Estimates for ideal, clean interfaces

[ML-estimated r²SCAN+rVV10] I-42d MgGeAs2(001)/Fm-3m CaS(100) interface: work per unit area to separate the interface into two free surfaces = 0.73 J/m2
[ML-estimated r²SCAN+rVV10] Im-3m Ta(111) on Pnma CaZrO3(010) (remark: this method failed a lab check: work of separation): work per unit area to separate the interface into two free surfaces = 2.48 J/m2
[ML-estimated r²SCAN+rVV10] Ccce AuSn4(010)/F-43m InSb(100) interface (remark: this method failed a lab check: work of separation): work per unit area to separate the interface into two free surfaces = 1.09 J/m2
[ML-estimated r²SCAN+rVV10] I4/mcm Hf2Si(101)/I4/mmm VNi3(112) interface: work per unit area to separate the interface into two free surfaces = 4.37 J/m2